# Properties predicted by machine learning for materials that may not exist

Calculations on amorphous Si-La-O-N (cation ratio Si:La = 95:5, N/(N+O) = 0.23) with ML-r2SCAN (remark: a learned potential made the glass) yield an energy of formation of -2.4 eV/atom.
With an ML model of the study of adsorption in HSE06+D4 (starting from r2SCAN's structures), we obtain for the (100) surface of Ba2MgP2 (Ibam) an E_ads of CO (HSE06+D4) of -0.6 eV.
Calculations on interstitial O in Cd4SeS3 (Pmn21) with an ML model of the study of a defect (r2SCAN, against HSE06's band edges) (remark: further charges may be stable) yield an energy of formation of the defect with the Fermi energy at the gap centre, in the growth limit that favours it of 1.9 eV.
With ML-r2SCAN+rVV10, we obtain for Li4Zn2SiGeSe8 (Pm, monoclinic) a modulus of elasticity in shear of 18 GPa.
With ML-r2SCAN, we obtain for Y4SiO4 (P42/n, tetragonal) an optical dielectric constant calculated with r2SCAN of 10.
Calculations on P21/c SrNb2O6(010) on F-43m GaAs(100) with ML-r2SCAN+rVV10 (remark: this method failed a lab check) yield a W_sep of 0.8 J/m^2.
With ML-PBEsol, we obtain for the (110) face of Sc4IrZn3 (P4/mmm, tetragonal) a specific surface energy of 1.5 J/m^2.
Calculations on the titanium nitride (001)/baddeleyite-structured hafnium oxide (−111) interface with ML-r2SCAN+rVV10 (remark: this method failed a lab check) yield a W_sep of 1.3 J/m^2.
With ML-r2SCAN, we obtain for Ca2RhPt2 (Immm, orthorhombic) an E_f of -0.8 eV/atom.
With ML-r2SCAN, we obtain for Fe3Ru3Ni2 (Pmmm, orthorhombic) an E_f of 0.1 eV/atom.
With ML-r2SCAN, we obtain for ScGaS3 (P42/mnm, tetragonal) an optical dielectric constant calculated with r2SCAN of 5.9.
With ML-r2SCAN+rVV10 with HSE06 band edges, we obtain for cubic sodium chloride (110)/rhombohedral bismuth telluride (0001), lattice match 2 a valence band offset of NaCl with respect to Bi2Te3 of -2.3 eV.
Calculations on vacancy-mediated Am self-diffusion in AmVO4 (I41/amd, tetragonal) (ion charge: 3, path: the easiest) with ML-r2SCAN on a learned potential's paths yield a migration barrier of 2.2 eV.
With ML-r2SCAN+rVV10, we obtain for the tungsten(110)/tungsten disilicide (110) interface (remark: this method failed a lab check) a W_sep of 5.3 J/m^2.
Calculations on monolayer α-In2Se3 (octahedral In down) on Y(0001) with ML-r2SCAN+rVV10 with HSE06 band edges (remark: this method failed a lab check) yield an n-SBH of 0.0 eV.
With ML-r2SCAN, we obtain for hafnium oxide with a thallium metal gate (remark: a learned potential made the glass) an unrelaxed interfacial separation energy per unit area of 0.3 J/m^2.